monolayer MoTe2 on TaC(100) by ML-r²SCAN+rVV10 -> unrelaxed separation energy per unit area 0.81 J m-2
Cu (100)/1L-arsenene junction by ML-r²SCAN+rVV10 -> unrelaxed separation energy per unit area 1.23 J m-2
NiAl (110)/1L-SnSe2 junction by ML-r²SCAN+rVV10 -> unrelaxed separation energy per unit area 4.49 J m-2
NiTe2/1L-MoTe2 junction by ML-r²SCAN+rVV10 -> unrelaxed separation energy per unit area 0.31 J m-2
ZrN (100)/1L-GaS junction by ML-r²SCAN+rVV10 -> unrelaxed separation energy per unit area 1.45 J m-2
Rh (100)/1L-MoSe2 junction by ML-r²SCAN+rVV10 -> unrelaxed separation energy per unit area 1.55 J m-2
HfSiS/1L-arsenene junction by ML-r²SCAN+rVV10 -> unrelaxed separation energy per unit area 0.27 J m-2
Cu (111)/1L-PdSe2 junction by ML-r²SCAN+rVV10 -> unrelaxed separation energy per unit area 1.87 J m-2
monolayer α-In2Se3 (tetrahedral In down) on NbSe2 by ML-r²SCAN+rVV10 -> unrelaxed separation energy per unit area 0.24 J m-2
Co (10-10)/1L-MoSi2N4 junction by ML-r²SCAN+rVV10 -> unrelaxed separation energy per unit area 0.55 J m-2
Ir (110)/1L-ZrSe2 junction by ML-r²SCAN+rVV10 -> unrelaxed separation energy per unit area 1.85 J m-2
Sn (101)/1L-MoSSe (S side down) junction by ML-r²SCAN+rVV10 -> unrelaxed separation energy per unit area 0.41 J m-2
monolayer SnSe2 on Sn(100) by ML-r²SCAN+rVV10 -> unrelaxed separation energy per unit area 0.70 J m-2
monolayer phosphorene on Cu(110) by ML-r²SCAN+rVV10 -> unrelaxed separation energy per unit area 1.67 J m-2
CuZn (110)/1L-PtSe2 junction by ML-r²SCAN+rVV10 -> unrelaxed separation energy per unit area 0.92 J m-2
Td-MoTe2/1L-MoSe2 junction by ML-r²SCAN+rVV10 -> unrelaxed separation energy per unit area 0.27 J m-2